# Estimates from a network trained on simulations for materials that may not exist (not simulated directly)

According to ML-r2SCAN+rVV10, K3YBi2S6 in C2/m has an effective mass (holes) of 1.11 m₀.